Calculated results with some random noise added

Compound  System  Theory  (0/2-) thermodynamic transition level above the valence band edge [eV]
β-silicon nitride  C replacing Si  approximate HSE06  4.11